Estimates, from a fitted model

For each compound: ML-estimated shear modulus [gigapascals]; ML-estimated heat of formation [eV/atom]; ML-estimated bulk modulus [GPa]; ML-estimated volume per atom [Å³]
AlB₂Ni₂ = 100 -0.37 191 9.28
GeMn₄O₁₂Zn₃ = 67 -1.9 184 10.32
Zr₀.₆Hf₀.₄C = 180 -1.1 228 12.97
RuS = 75 -0.44 185 14.75
CdSmTe₃Tl = 16 -0.9 26.4 33.0